Estimated by a model fitted to DFT

* HfO2 (space group Pca21), Pd migration by the interstitial mechanism, polar orthorhombic, charge 0: ML-predicted HSE06 migration barrier 1.11 eV
* SiC, N on interstitial sites with charge -2, 3C: surrogate HSE06 rate-limiting migration barrier 2.32 eV
* zinc-blende GaAs, diffusing Zr interstitials [+4]: ML-r2SCAN migration barrier 2.03 eV
* ZrO2, vacancy-assisted Te on O sites (with V_O) with charge 0, monoclinic: estimated HSE06 diffusion barrier 3.15 eV
* zinc-blende BAs, La_i in the +3 charge state: estimated HSE06 rate-limiting migration barrier 2.42 eV
* rhombohedral lanthanum aluminium oxide, interstitial vanadium diffusion, +3 charge state: estimated HSE06 migration barrier 2.15 eV